formula; symmetry; case; functional; remark; result
Hf3GeS8; R-3m, No. 166; point defect Hf(i); ML-DD-RSH-CAM; further charges may be stable; (+1/0) donor level above the valence band 1.4 eV
GaP0.375Sb0.625/Al0.625Ga0.375As0.75Sb0.25 on InAs(110); -; -; ML-HSE06 with spin–orbit coupling; this method failed a lab check; valence-band offset (first layer minus the second layer) 0.3 eV
rhombohedral AlF3(01-12) on orthorhombic AlGaN2(100) [wurtzite (11-20)]; -; -; ML-r²SCAN+rVV10; this method failed a lab check; ideal work of separation (W_sep) 1.5 J/m2
(110)-oriented FeRuIr3 surface; C2/m, No. 12; -; ML-r2SCAN meta-GGA; -; workfunction 4.8 eV
(10-11)-oriented HfGe2 surface; P6222, No. 180; -; ML-r2SCAN meta-GGA; -; surface energy γ 1.3 J/m2
KTlBr4; P212121, No. 19; -; ML-DD-r²SCANH with spin-orbit coupling; -; estimated energy band gap 3.6 eV
crystalline TiTa on top of HfO2; -; -; ML-r2SCAN meta-GGA; "a learned potential made the glass; this method failed a lab check"; effective work function (EWF) 3.7 eV
crystalline MoNb on top of HfO2; -; -; ML-r2SCAN meta-GGA; a learned potential made the glass; unrelaxed W_sep 2.6 J/m2
non-crystalline Al83La17; -; -; ML-r2SCAN meta-GGA; "a learned potential made the glass; the modulus is about 15% above a fully relaxed glass's"; elastic modulus 74 GPa
Na4AtO5; I4, No. 79; -; ML-r2SCAN meta-GGA; -; electron band mass 2.1 mₑ
CaY2O4; Cmcm, No. 63; point defect O(i), in the growth regime where the defect forms most readily; ML-r²SCAN with HSE06 band edges; further charges may be stable; E_form (EF at midgap) 1.9 eV
Nb4Co3Si5; Amm2; -; ML-r²SCAN, quasi-harmonic to first order; -; αV/3 at 300 K (r2SCAN) 8 ppm/K
film of monoclinic CuAl(001) on cubic TiCoSb(110); -; -; ML-r²SCAN+rVV10 with HSE06 band edges; this method failed a lab check; Schottky barrier Φn 0.6 eV
diamond(111) contacted by LaIr2; -; -; ML-r²SCAN with HSE06 band edges; this method failed a lab check; Schottky barrier Φn 4.0 eV
R-3m LiPb(11-20) on P-4m2 CdZnTe2(100) [zincblende (110)]; -; -; ML-r²SCAN+rVV10; this method failed a lab check; ideal work of separation (W_sep) 0.7 J/m2
interface of GaP0.25As0.75 with Ge0.84375Si0.15625, coherently strained to (001)-oriented InP; -; -; ML-HSE06 with spin–orbit coupling; this method failed a lab check; valence-band offset (first layer minus the second layer) -0.4 eV